## Be2NbMo3C4 (P-4m2, no. 115)
ML-DFT (r2SCAN) results
predicted bandgap energy: 0.00 eV

## V-terminated aluminium diboride-type VB2(0001)–In(101) interface
ML-r2SCAN+rVV10 results
remark: this method failed a lab check
ideal work of separation: 3.23 J m-2

## (100) NaCo3O2 surface (Pmmn, no. 59)
ML-DFT (r2SCAN) results
surface energy per unit area: 0.62 J m-2

## LiLaGa2S5 (P1, no. 1), sulfur vacancy (VS)
ML-DD-RSH-CAM results
remark: further charges may be stable
(−/0) acceptor level above the valence band: 3.11 eV

## Cr2F3 (C2/m, no. 12)
ML-r2SCAN and r2SCAN+rVV10 results
clamped-ion dielectric permittivity ε(∞): 3.28

## IrO2(100) deposited on InP(110)
ML-r2SCAN+rVV10 results
remark: this method failed a lab check
ideal work of separation: 2.15 J m-2

## SrGaO (P4/nmm, no. 129)
ML-r2SCAN+U results
remark: without LO-TO splitting
highest phonon wavenumber at q = 0 (without LO–TO splitting): 490 cm⁻¹

## AgBr(100) deposited on TmIn3(111)
ML-r2SCAN+rVV10 results
remark: this method failed a lab check
ideal work of separation: 1.10 J m-2

## SnGe2I6 (R-3, no. 148)
ML-r2SCAN+rVV10 results
ΔEf: -0.36 eV per atom

## ZnTiO3(10-14) deposited on CoSb3(110)
ML-r2SCAN+rVV10 results
remark: this method failed a lab check
ideal work of separation: 0.83 J m-2

## (100) Rb4MgInGe2TeAs5 surface (P-1, no. 2)
ML-r2SCAN+rVV10 results
surface energy per unit area: 0.28 J m-2

## Mo3SO4 (P4332, no. 212), neutral oxygen vacancy (VO), O-rich
ML-DFT (r2SCAN) results
E_f: 4.51 eV

## Sr3Co(CN)3 (P63/m, no. 176), migration of the strontium interstitial, ion charge: 2, path: the easiest
ML-HSE06 on a learned potential's paths results
migration barrier: 0.90 eV

## ThFe2GeC (P63/mmc)
ML-DFT (r2SCAN) results
ρ(300 K): 61 μΩ-cm

## amorphous silicon aluminum oxynitride (Si0.57Al0.43O1.579N0.137)
ML-r2SCAN with HSE06's shift results
remark: a learned potential made the glass; this method failed a lab check
predicted Tauc gap: 6.08 eV

## (110) SrY3Si4 surface (Imm2, no. 44)
ML-DFT (r2SCAN) results
surface energy per unit area: 0.95 J m-2